Learned estimates of DFT results for real and hypothetical materials (not first-principles results).

| Crystal | Space group | Functional | Remark | Result |
|---|---|---|---|---|
| Li3Mg2NpS6 | C2/m | ML-hybrid DFT (HSE06) | - | estimated energy gap 1.89 eV |
| junction between SrHfO3 and YxBi1−xScO3 (x = 0.5) grown on PbSn0.5Ti0.5O3(001) | - | an ML model of a dielectric-dependent hybrid + SOC | this method failed a lab check | ΔEv (first layer relative to the second layer) -1.38 eV |
| junction between ZnS1−xSex (x = 0.75) and In0.4375Al0.5Ga0.0625P grown on GaAs(001) | - | ML-HSE06 + SOC | this method failed a lab check | ΔEc (second layer relative to the first layer) 0.06 eV |
| Zr73Ti27 glass | - | ML-DFT (r2SCAN) | a learned potential made the glass | ΔE_form 0.15 eV/atom |